Surrogate-model predictions

According to ML-predicted r²SCAN+rVV10, I4/mmm Ba4As2O(110) on R-3m GeSb2Te4(0001) has an interface separation energy of 0.44 J m⁻².

At the ML-predicted r²SCAN+rVV10 level, Pnnm Pd2B(101) on Fm-3m YH2(110) shows an interface separation energy of 2.75 J m⁻².

According to ML-predicted r²SCAN+rVV10, the fcc Co(100)/tetragonal Hf2Si(001) interface has an interface separation energy of 4.31 J m⁻².

According to ML-predicted r²SCAN+rVV10, P4/mmm NbIr(110) on Pnma AlO2H(100) (remark: this method failed a lab check: work of separation) has an interface separation energy of 0.85 J m⁻².